Surrogate-model predictions

## I4/mcm Ta5Si3(110) on I4/mcm Ta2Ni(110)
ML-r2SCAN+rVV10 results
work of separation: 5.05 J/m^2

## Zn(0001) on a Ta₃N₅(011) substrate
ML-r2SCAN+rVV10 results
remark: this method failed its lab check
work of separation: 0.96 J/m^2

## Mo(100)/Nb₂Se(001) junction
ML-r2SCAN+rVV10 results
work of separation: 2.71 J/m^2

## Cu(100)/TaO₂(110) junction
ML-r2SCAN+rVV10 results
work of separation: 1.55 J/m^2

## Ta₂Se(001)/BP(110) junction
ML-r2SCAN+rVV10 results
remark: this method failed a lab check: work of separation
work of separation: 0.37 J/m^2

## CuSe₂(101)/TiN(100) junction
ML-r2SCAN+rVV10 results
work of separation: 1.21 J/m^2

## P63/mmc Hf(0001) on Cmcm LaRh(111)
ML-r2SCAN+rVV10 results
work of separation: 3.15 J/m^2

## Ti₈C₅(01-12)/TiAl₃(001) junction
ML-r2SCAN+rVV10 results
work of separation: 3.09 J/m^2